Surrogate-model predictions

Pnma BaSi2O5(100) with a Fm-3m NiSi2(111) overlayer by estimated r²SCAN+rVV10 (remark: this method failed a lab check: work of separation) → ideal work of separation 0.29 J m-2
Pnma GdGaO3(100) with a F-43m AlP(110) overlayer by estimated r²SCAN+rVV10 → ideal work of separation 2.1 J m-2
P42/mnm SnO2(100) with a Pm-3m Ni3Ge(100) overlayer by estimated r²SCAN+rVV10 (remark: this method failed a lab check: work of separation) → ideal work of separation 2.23 J m-2
R-3m NaErS2(10-14) with a Pnnm CrB4(101) overlayer by estimated r²SCAN+rVV10 (remark: this method failed a lab check: work of separation) → ideal work of separation 1.11 J m-2
Pm-3m SrMg(111) with a P6/mmm BaAg5(0001) overlayer by estimated r²SCAN+rVV10 → ideal work of separation 1.87 J m-2
Fm-3m Co2FeSi(110) on Pnma Sb2S3(101) by estimated r²SCAN+rVV10 (remark: this method failed a lab check: work of separation) → ideal work of separation 1.72 J m-2
P63/mmc Sr(10-10) on Pm-3n V3Sn(100) by estimated r²SCAN+rVV10 → ideal work of separation 1.83 J m-2
Fm-3m Ac(111) with a Pbcn Mo2C(101) overlayer by estimated r²SCAN+rVV10 → ideal work of separation 3.01 J m-2
Fm-3m MgS(100) with a Pbcn Rh2O3(100) overlayer by estimated r²SCAN+rVV10 → ideal work of separation 2.56 J m-2
Cmc21 Si2N2O(110) with an I41md NbP(001) overlayer by estimated r²SCAN+rVV10 (remark: this method failed a lab check: work of separation) → ideal work of separation 2.68 J m-2
Fm-3m HfC(100) on P2/c ScTaO4(110) by estimated r²SCAN+rVV10 (remark: this method failed a lab check: work of separation) → ideal work of separation 1.41 J m-2
P4/mmm SrNb4O6(001) with a Pa-3 CuS2(100) overlayer by estimated r²SCAN+rVV10 → ideal work of separation 1.63 J m-2